These calculated values have been blurred a little, so none is exact

Q: What does approximate HSE06 hybrid DFT give for B on Al's site next to Zr on Al's site in wurtzite AlN in P63mc?
A: The (+/0) donor level above the valence band is 4.68 eV.

Task: estimate the approximate HSE06 hybrid DFT result for Si replacing In neighboring an O interstitial in bixbyite diindium trioxide.
Answer: (2+/+) double donor level above the valence band 0.24 eV

Q: What does approximate HSE06 hybrid DFT give for Si on Hf's site next to Zr on Hf's site in monoclinic HfO2 in P21/c (remark: some electrons of Si_Hf–Zr_Hf(-2) may be the host's own; some electrons of Si_Hf(-2) may be the host's own)?
A: The complex binding energy (Si_Hf^{2-} + Zr_Hf^{0} -> (Si_Hf–Zr_Hf)^{2-}, positive = bound) is 0.02 eV.

Task: estimate the approximate r2SCAN meta-GGA result for vacancy-mediated S diffusion on the O sublattice in corundum aluminum(III) oxide (charge state +2).
Answer: 3D migration barrier 2.67 eV